Estimated by a model fitted to DFT

Fd-3m TiW(110) [bcc (110)] on I4/mmm La2BiO2(103); estimated r²SCAN+rVV10; work of separation 2.13 J/m²
Fd-3m LuIr2(100) on F-43m CuCl(100); estimated r²SCAN+rVV10 (remark: this method failed a lab check: work of separation); work of separation 2.93 J/m²
Pm-3m LiTl(110) on Pm-3m SrTiO3(110); estimated r²SCAN+rVV10 (remark: this method failed a lab check: work of separation); work of separation 1.04 J/m²
PdCu3 (111)/NaMgAs (001); estimated r²SCAN+rVV10 (remark: this method failed a lab check: work of separation); work of separation 0.96 J/m²
PdSb2 (110)/Rh (111); estimated r²SCAN+rVV10; work of separation 2.92 J/m²
TbHg (110)/Cu2GeS3 (010); estimated r²SCAN+rVV10 (remark: this method failed a lab check: work of separation); work of separation 2.17 J/m²
Pmmn Ag3Sn(001) on Pnma PtGe(011); estimated r²SCAN+rVV10; work of separation 1.49 J/m²
AuSn4 (001)/Zn (0001); estimated r²SCAN+rVV10; work of separation 0.98 J/m²
V3S (100)/RuGa2 (010); estimated r²SCAN+rVV10 (remark: this method failed a lab check: work of separation); work of separation 3.12 J/m²
Fm-3m Co(100) on Pnma NaMgF3(101); estimated r²SCAN+rVV10 (remark: this method failed a lab check: work of separation); work of separation 0.5 J/m²
I4/mmm Y2BiO2(103) on Fm-3m TaN(100); estimated r²SCAN+rVV10; work of separation 1.62 J/m²
ScSb (100)/BaCu2S2 (100); estimated r²SCAN+rVV10 (remark: this method failed a lab check: work of separation); work of separation 1.36 J/m²